These calculated values have been blurred a little, so none is exact

monoclinic HfO2, Y_Hf-F_i pair / approximate HSE06 (remark: the host may rearrange around Y_Hf–F_i(-1); Y_Hf–F_i can rearrange into a lower defect) / -1/-2 thermodynamic level below the CBM: 4.45 eV
silicon, Zn in place of one Si atom / approximate HSE06 / -1/-2 transition level relative to the CBM (downward): 0.03 eV
alpha-Al2O3 (R-3c), empty O lattice site with one Hf atom in place of a host Al atom as its nearest neighbour / approximate HSE06 / ε(+2/+1) measured down from the conduction band edge: 4.27 eV
HfZrO4 (Pc), substitutional F on the O sublattice next to an O atom at an interstitial site, an ordered alloy / approximate HSE06 (remark: the host may rearrange around F_O–O_i(+1); F_O–O_i(-1) has rearranged away from the named sites) / transition level below conduction band (+1/-1): 3.13 eV
wurtzite GaN, one P atom in place of a host N atom paired with Cd at a site normally held by Ga at nearest-neighbour distance / approximate HSE06 (remark: Cd_Ga–P_N(+5) can rearrange into a lower defect; Cd_Ga–P_N(+5) may not be converged; Cd_Ga–P_N(+4) can rearrange into a lower defect; Cd_Ga–P_N(+4) may not be converged; Cd_Ga–P_N can rearrange into a lower defect) / +5/+4 thermodynamic level below the CBM: 3.09 eV